Neural-network predictions

Crystal	Symmetry	Theory	Mean electron effective mass [m_e]
tetragonal V4Ra5K5B5P6O40	No. 115	ML-DFT (r2SCAN)	27